Properties predicted by machine learning for possibly hypothetical materials

## cubic GeSi26C27 (110) [No. 216]
ML-DFT (r2SCAN) results
ionization energy: 5.62 eV

## P-31m BaSb2O6(11-20) on F-43m GaSb(111)A, fit 2
ML-r²SCAN+rVV10 with HSE06 band edges results
valence band offset (BaSb2O6 relative to GaSb): -3.93 eV

## hexagonal Pd13Mo3SnTiMgY [No. 187]
ML-DFT (r2SCAN) results
formation energy from the elements: -0.41 eV per atom

## rhombohedral MoCdZr2 [No. 166]
ML-DFT (PBEsol) results
predicted bandgap: 0.00 eV

## Mn4In2O [P21/m]
ML-hybrid DFT (HSE06) results
predicted bandgap: 0.00 eV

## S64Sb29Si7 glass
ML-r²SCAN+rVV10 results
remark: a learned potential made the glass
formation energy per atom (E_form): -0.22 eV per atom

## Mo(110) on a SrO(001) substrate
ML-r²SCAN+rVV10 with HSE06 band edges results
Schottky barrier to the conduction band: 1.54 eV

## hexagonal Ru(10-10) on top of rhombohedral SrCN2(01-12)
ML-r²SCAN+rVV10 results
remark: this method failed a lab check
work of interfacial separation: 1.26 J/m2

## C15 Ir2Tm, thulium vacancy migration, path: the easiest
ML-r²SCAN on a learned potential's paths results
migration energy barrier: 2.34 eV

## interface of Si0.59375Ge0.28125Sn0.125 with Si0.6875Ge0.3125, (110) orientation, at the in-plane lattice constant of Ge
ML-HSE06 + spin-orbit coupling results
remark: this method failed a lab check
conduction band offset (Si0.6875Ge0.3125 relative to Si0.59375Ge0.28125Sn0.125): -0.09 eV

## orthorhombic Al4GaP5 [No. 44], P_Ga
ML-DD-RSH-CAM results
remark: further charges may be stable
E(-1/0) - E_VBM: 2.37 eV

## tetragonal MgP2O4 [No. 88], interstitial magnesium (Mg_i) diffusion, ion charge: 2, path: the easiest
ML-r²SCAN+U on a learned potential's paths results
migration energy barrier: 0.75 eV

## monolayer GeS on Mg(10-10)
ML-r²SCAN+rVV10 results
ideal work of separation (unrelaxed): 0.78 J/m2

## Ba3Fe4O9 [R-3], (01-12) surface
ML-DFT (r2SCAN) results
ionization energy: 3.86 eV

## tetragonal Ga4Rh3Au (221) [No. 123]
ML-DFT (r2SCAN) results
surface energy σ: 1.04 J/m2

## hexagonal Sc3NaS4 [No. 186]
ML-r²SCAN+rVV10 results
formation energy from the elements: -2.09 eV per atom